* Fr3Cs3Al2F12 [Pmm2]: ML-r²SCAN+rVV10 average LTC at room temperature excluding isotope scattering, from r2SCAN Boltzmann transport calculations 0.6 W/(m·K)
* AsCa₄Sb₇Se₂Te₁₄ [R3m, rhombohedral], temperature: 300: ML-DFT (r2SCAN) average LTC at room temperature excluding isotope scattering, from r2SCAN Boltzmann transport calculations 0.8 W/(m·K)